Surrogate-model predictions

compound & symmetry & system & theory & remark & result \\
\hline
monoclinic ZrO2 & P21/c & Ca on Zr's site next to P on O's site & ML-HSE06 hybrid DFT & - & binding energy E$_{b}$ for neutral pair from neutral constituents (energy cost of separating the pair) 4.09 eV \\
α-quartz SiO$_{2}$ & P3$_{2}$21 & complex of interstitial fluorine and an oxygen self-interstitial (F$_{i}$–O$_{i}$) & surrogate HSE06 hybrid DFT & - & binding energy E$_{b}$ for (F$_{i}$–O$_{i}$)$^{1-}$ formed from F$_{i}^{1-}$ + O$_{i}^{0}$ (energy cost of separating the pair) 0.91 eV \\
wurtzite AlN & P6$_{3}$mc & complex of indium on the aluminum site and molybdenum on the aluminum site (InAl–MoAl) & estimated HSE06 hybrid DFT & shallow levels aren't counted & (3+/2+) charge transition level above the VBM 0.94 eV \\
alpha-Al$_{2}$O$_{3}$ & R$\bar{3}$c & complex of sodium on the aluminum site and interstitial hydrogen (Na$_{Al}$–H$_{i}$) & ML-estimated HSE06 hybrid DFT & shallow levels aren't counted & (1-/3-) charge transition level above the VBM 6.52 eV \\
zinc-blende ZnSe & F$\bar{4}$3m & complex of magnesium on the zinc site and silicon on the zinc site (MgZn–SiZn) & estimated HSE06 hybrid DFT & - & binding energy E$_{b}$ for neutral pair from neutral constituents (energy cost of separating the pair) 0.2 eV \\
hafnon (HfSiO$_{4}$) & - & complex of carbon on the hafnium site and sulfur on the oxygen site (CHf–SO) & ML-predicted HSE06 hybrid DFT & - & binding energy E$_{b}$ for neutral pair from neutral constituents (energy cost of separating the pair) 2.43 eV \\
tetragonal TiO$_{2}$ & P4$_{2}$/mnm & Mn$_{i}$ migration, rutile, q=+3 & ML-estimated r2SCAN meta-GGA & - & migration barrier 1.13 eV \\
CuAu-I ordered GaInAs$_{2}$ & P$\bar{4}$m2 & complex of zirconium on the gallium site and a missing gallium atom (ZrGa–VGa), chemically ordered alloy & ML-HSE06 hybrid DFT & - & binding energy E$_{b}$ for Fermi energy at the conduction band edge (energy cost of separating the pair) 0.97 eV \\
rhombohedral AlLaO$_{3}$ & R$\bar{3}$c & complex of nitrogen on the oxygen site and niobium on the aluminum site (NO–NbAl) & ML-estimated HSE06 hybrid DFT & - & binding energy E$_{b}$ for neutral pair from neutral constituents (energy cost of separating the pair) 3.05 eV \\
cubic CdTe & - & complex of carbon on the tellurium site and interstitial sodium (C$_{Te}$–Na$_{i}$) & ML-predicted HSE06 hybrid DFT & - & binding energy E$_{b}$ for (C$_{Te}$–Na$_{i}$)$^{1+}$ formed from C$_{Te}^{0}$ + Na$_{i}^{1+}$ (energy cost of separating the pair) 0.3 eV \\
sinoite (Si$_{2}$N$_{2}$O) & - & complex of carbon on the nitrogen site and strontium on the silicon site (CN–SrSi) & surrogate HSE06 hybrid DFT & shallow levels aren't counted & (0/1-) charge transition level below the CBM 4.55 eV \\
Ge-I & - & complex of substitutional phosphorus and interstitial nitrogen (P$_{Ge}$–N$_{i}$) & estimated HSE06 hybrid DFT & - & binding energy E$_{b}$ for (P$_{Ge}$–N$_{i}$)$^{1+}$ formed from P$_{Ge}^{1+}$ + N$_{i}^{0}$ (energy cost of separating the pair) 0.42 eV \\
molybdenite (MoS$_{2}$) & P6$_{3}$/mmc & complex of bromine on the sulfur site and a molybdenum self-interstitial (Br$_{S}$–Mo$_{i}$) & estimated HSE06 hybrid DFT & - & binding energy E$_{b}$ for (Br$_{S}$–Mo$_{i}$)$^{1+}$ formed from Br$_{S}^{1+}$ + Mo$_{i}^{0}$ (energy cost of separating the pair) 0.04 eV \\
cubic Y$_{2}$O$_{3}$ & Ia$\bar{3}$ & complex of a missing oxygen atom and interstitial potassium (v$_{O}$–K$_{i}$) & surrogate HSE06 hybrid DFT & shallow levels aren't counted & (2+/1+) charge transition level above the VBM 3.57 eV \\
cubic In$_{2}$O$_{3}$ & Ia$\bar{3}$ & Ge$_{i}$ migration, bixbyite, q=+2 & ML-estimated r2SCAN meta-GGA & - & migration barrier 1.39 eV \\
hexagonal GaN & - & complex of chlorine on the nitrogen site and a missing nitrogen atom (ClN–VN) & ML-estimated HSE06 hybrid DFT & - & binding energy E$_{b}$ for neutral pair from neutral constituents (energy cost of separating the pair) 1.27 eV \\
m-HfO$_{2}$ & - & complex of lithium on the hafnium site and interstitial lithium (Li$_{Hf}$–Li$_{i}$) & ML-estimated HSE06 hybrid DFT & shallow levels aren't counted & (1+/0) charge transition level above the VBM 0.76 eV \\
tetragonal TiSrO$_{3}$ & I4/mcm & Al$_{i}$ migration, tetragonal, q=+3 & surrogate HSE06 hybrid DFT & - & migration barrier 0.85 eV \\
4H-SiC & P6$_{3}$mc & complex of molybdenum on the silicon site and interstitial manganese (Mo$_{Si}$–Mn$_{i}$) & ML-predicted HSE06 hybrid DFT & - & binding energy E$_{b}$ for Fermi energy at the valence band edge (energy cost of separating the pair) -0.98 eV \\
ZB InP & - & complex of boron on the indium site and interstitial lithium (B$_{In}$–Li$_{i}$) & ML-estimated HSE06 hybrid DFT & - & binding energy E$_{b}$ for Fermi energy at the valence band edge (energy cost of separating the pair) 0.02 eV \\
monoclinic Ga$_{2}$O$_{3}$ & C2/m & arsenic–vacancy pair moving on the oxygen sublattice, β-phase, q=+1 & surrogate r2SCAN meta-GGA & - & migration barrier 2.44 eV \\
ZB GaAs & - & complex of calcium on the gallium site and interstitial chlorine (Ca$_{Ga}$–Cl$_{i}$) & ML-estimated HSE06 hybrid DFT & - & binding energy E$_{b}$ for (Ca$_{Ga}$–Cl$_{i}$)$^{2-}$ formed from Ca$_{Ga}^{1-}$ + Cl$_{i}^{1-}$ (energy cost of separating the pair) 0.12 eV \\
BN & F-43m & P on N's site next to W on B's site & ML-predicted HSE06 hybrid DFT & - & binding energy E$_{b}$ for (P$_{N}$–W$_{B}$)$^{2+}$ formed from P$_{N}^{0}$ + W$_{B}^{2+}$ (energy cost of separating the pair) 0.41 eV \\
Si-I & - & complex of substitutional silver and substitutional antimony (AgSi–SbSi) & estimated HSE06 hybrid DFT & - & binding energy E$_{b}$ for (Ag$_{Si}$–Sb$_{Si}$)$^{0}$ formed from Ag$_{Si}^{1-}$ + Sb$_{Si}^{1+}$ (energy cost of separating the pair) 0.76 eV \\
β-Si3N4 & P63/m & Ca on Si's site next to interstitial O & ML-estimated HSE06 hybrid DFT & - & binding energy E$_{b}$ for neutral pair from neutral constituents (energy cost of separating the pair) 1.66 eV \\
HfZrO4 & Pc & Mg on Zr's site next to N on O's site, an ordered alloy & ML-predicted HSE06 hybrid DFT & - & binding energy E$_{b}$ for Fermi energy at mid-gap (energy cost of separating the pair) -0.61 eV \\
hexagonal La2O3 & P-3m1 & Ca on La's site next to Zn on La's site & surrogate HSE06 hybrid DFT & shallow levels aren't counted & (2-/4-) charge transition level above the VBM 4.93 eV \\
ZnTe & F-43m & Mo on Zn's site next to Sn on Zn's site & ML-estimated HSE06 hybrid DFT & - & binding energy E$_{b}$ for Fermi energy at mid-gap (energy cost of separating the pair) 0.18 eV \\
hexagonal Ti & P6$_{3}$/mmc & lanthanum–vacancy pair moving on the titanium sublattice, hcp & ML-estimated r2SCAN meta-GGA & - & migration barrier 1.05 eV \\
monoclinic ZnGaInO$_{4}$ & P2/m & complex of rhenium on the gallium site and a missing zinc atom (ReGa–VZn), chemically ordered alloy & ML-HSE06 hybrid DFT & - & binding energy E$_{b}$ for (Re$_{Ga}$–v$_{Zn}$)$^{1-}$ formed from Re$_{Ga}^{1+}$ + v$_{Zn}^{2-}$ (energy cost of separating the pair) 1.15 eV \\
rutile SnO$_{2}$ & - & complex of lithium on the tin site and interstitial hydrogen (Li$_{Sn}$–H$_{i}$) & ML-estimated HSE06 hybrid DFT & shallow levels aren't counted & (2+/1+) charge transition level above the VBM 0.12 eV \\
periclase (MgO) & - & complex of carbon on the oxygen site and sodium on the magnesium site (CO–NaMg) & ML-estimated HSE06 hybrid DFT & - & binding energy E$_{b}$ for (C$_{O}$–Na$_{Mg}$)$^{5+}$ formed from C$_{O}^{6+}$ + Na$_{Mg}^{1-}$ (energy cost of separating the pair) 3.12 eV \\